| crystal | symmetry | system | theory | remark | result |
|---|---|---|---|---|---|
| Zr6CoBi2 | P-62m | (10-10) surface | ML-r2SCAN meta-GGA | - | WF 3.82 eV |
| rhombohedral Ca3Y5S8 | No. 166 | - | ML-r2SCAN meta-GGA | - | ΔHf -2.35 eV per atom |
| Zn0.5Hf0.5O0.91N0.39/GaN gate stack | - | - | ML-r2SCAN with hybrid band edges | a learned potential made the glass; this method failed a lab check | conduction band offset (CBO, Zn0.5Hf0.5O0.91N0.39 relative to GaN) 0.60 eV |
| wurtzite-derived Zn3MoN4 | - | (0 1 0) slab | ML-r2SCAN meta-GGA | - | surface energy σ 0.95 J/m2 |
| rhombohedral RbLaO2(10-14)/cubic CsBr(110) interface | - | - | ML-r2SCAN+rVV10 with HSE06 band edges | - | ΔEv (RbLaO2 relative to CsBr) 1.29 eV |
| hexagonal MgCoOTe | No. 186 | - | ML-r2SCAN+U | - | modulus of elasticity in shear 27.4 GPa |
| monoclinic K6ThTl4Ge6Se9S4 | No. 12 | - | ML-r2SCAN+rVV10 | - | modulus of elasticity in shear 12.9 GPa |
| Sc2O3 | Pnma | P on O's site, in the growth that favours it most | ML-r2SCAN with HSE06 band edges | further charges may be stable | formation energy with the Fermi level at midgap 2.26 eV |
| In0.8Sr0.2O1.4/4H-SiC gate stack | - | - | ML-r2SCAN with hybrid band edges | a learned potential made the glass; this method failed a lab check | conduction band offset (CBO, In0.8Sr0.2O1.4 relative to 4H-SiC) -1.85 eV |
| orthorhombic TiNb4N14 | No. 65 | (1 3 0) slab | an ML model of the study of adsorption in HSE06+D4 (starting from r2SCAN+rVV10's structures) | - | ΔE_ads(CO) at the HSE06-D4 level -0.94 eV |
| rhombohedral CdIn4P4Se | No. 160 | (11-20) slab, from the bulk band edges | ML-HSE06 hybrid DFT | - | VBM depth below vacuum 5.61 eV |
| Sc3Si5/AlGaN2(10-10) Schottky contact | - | - | ML-r2SCAN with HSE06 band edges | this method failed a lab check | n-type Schottky barrier height 1.51 eV |
| Ag3InF6 | P42/mcm | - | ML-r2SCAN meta-GGA | - | ion-clamped dielectric constant (r²SCAN) 2.89 |
| tetragonal GaNi3Ir4 | No. 139 | (1 1 6) slab | ML-r2SCAN meta-GGA | - | WF 5.00 eV |
| HfGa2 on 6H-SiC(0001) | - | - | ML-r2SCAN meta-GGA | - | energy per unit interface area 1.82 J/m2 |
| In3C2 | P321 | - | ML-r2SCAN+rVV10 | - | incompressibility 73 GPa |
| rhombohedral hafnium chloronitride (HfNCl) | No. 166 | - | ML-r2SCAN+rVV10 | without LO-TO splitting | highest-frequency Γ mode without LO–TO splitting 653 cm⁻¹ |
| monoclinic InSbSe3 | No. 11 | - | ML-G0W0 with spin-orbit coupling | - | estimated energy band gap 0.74 eV |
| K2MgH4 | I4/mmm | Al on Mg's site | ML-r2SCAN with HSE06 band edges | further charges may be stable | trap level Et − Ev (+/0) 3.95 eV |
| Pt3Zn/α-Ga2O3(0001) Schottky contact | - | - | ML-r2SCAN meta-GGA | - | energy per unit interface area 1.52 J/m2 |
| orthorhombic Ca4InIrO8 | No. 65 | (1 1 1) slab, from the bulk band edges | ML-r2SCAN meta-GGA | - | VBM depth below vacuum 3.87 eV |
| largely disordered Ba3Ti/Al2O3 gate stack, with 2 O/nm² at the interface | - | - | ML-r2SCAN meta-GGA | a learned potential made the glass; this method failed a lab check | effective metal work function 3.03 eV |
| Ta4Ni4Ga | C2/m | - | ML-r2SCAN meta-GGA | - | plasma frequency ωp 3.23 eV |
| triclinic Nb2BiPO9 | No. 2 | for T = 300 K | ML-r2SCAN+rVV10 | - | lattice thermal conductivity κ_pure of isotopically pure material 2.17 W/mK |
| InAlSb (In fraction 0.5625)/In0.5625Al0.3125Ga0.125P heterojunction on InAs(001) | - | - | ML-HSE06 + SOC | this method failed a lab check | ΔEv (In0.5625Al0.4375Sb relative to In0.5625Al0.3125Ga0.125P) 0.87 eV |
| amorphous Hf64Lu18Si18 oxide | - | - | ML-r2SCAN+rVV10 | a learned potential made the glass | modulus of elasticity 126 GPa |
| ZnFeOF3 | P21/m | - | ML-r2SCAN+U | - | ΔHf -2.29 eV per atom |
| La0.9Tm0.1O1.5/4H-SiC gate stack | - | - | ML-r2SCAN with hybrid band edges | a learned potential made the glass; this method failed a lab check; 4f levels left out | conduction band offset (CBO, La0.9Tm0.1O1.5 relative to 4H-SiC) 0.04 eV |
| amorphous 31.9B2O3·51.9GeO2·16.3Na2O | - | - | ML-r2SCAN+rVV10 | a learned potential made the glass | mass per unit volume 2.95 g/cc |
| LiAlNiAg3Pd8 | R32 | - | ML-r2SCAN meta-GGA | - | modulus of elasticity in shear 42.6 GPa |
| RuZn3 on AlGaN2(000-1) | - | - | ML-r2SCAN meta-GGA | - | energy per unit interface area 1.75 J/m2 |
| ScZrS3 | P21/m | S migration by the vacancy mechanism, path: the easiest | ML-r2SCAN on a learned potential's paths | - | migration barrier 1.65 eV |